Estimates for ideal, clean interfaces

Task: estimate the estimated r2SCAN+rVV10 result for the rhombohedral InSe(0001)/tetragonal Ba$_{2}$OTe(001) interface.
Answer: work of separation 0.29 J/m2

Q: What does estimated r2SCAN+rVV10 give for the tetragonal Mn$_{2}$Au(110)/monoclinic Pt$_{3}$Si(11$\bar{1}$) interface?
A: The work of separation is 3.23 J/m2.

Task: estimate the estimated r2SCAN+rVV10 result for the hexagonal MoN(10$\bar{1}$0)/NaCl-type TbAs(100) interface.
Answer: work of separation 2.17 J/m2

Task: estimate the estimated r2SCAN+rVV10 result for P63/mmc Zr(10-11) on Pm-3m TmIn3(111).
Answer: work of separation 2.8 J/m2